Learned estimates of DFT results for real and hypothetical materials.

| Compound | Symmetry | Functional | Static dielectric constant |
|---|---|---|---|
| Tl2MnSnS4 | I-42m, No. 121 | ML-r2SCAN+rVV10 | 25.2 |
| Al2BAs3O12 | R3m | ML-r2SCAN+U and HSE06 | 5.83 |
| Ba2ZnSe3 | C2/c | ML-hybrid DFT (HSE06) | 14.2 |
| CaPdP2O7 | R3 | ML-DFT (r2SCAN) | 8.0 |
| SrYAgTe2O | Pmm2, No. 25 | ML-r2SCAN and r2SCAN+rVV10 | 16.0 |
| HfLa2O5 | P2_1/c, No. 14 | ML-r2SCANh | 24.7 |
| Zn2Sb2O7 | Fd-3m, No. 227 | ML-hybrid DFT (HSE06) | 16.0 |
| ordered Bi2Te1.5Se1.5 | R3m, No. 160 | ML-r2SCAN+rVV10 | 63.5 |
| ordered MgSe0.6S0.4 | P6_3/mmc, No. 194 | ML-HSEsol | 14.9 |
| LiI | P4/nmm, No. 129 | ML-r2SCAN+D4 | 6.27 |
| ScLaMnSnO6 | P1, No. 1 | ML-r2SCAN+U and HSE06 | 20.1 |
| SrTeO4 | C2/m, No. 12 | ML-r2SCAN and HSE06 | 9.0 |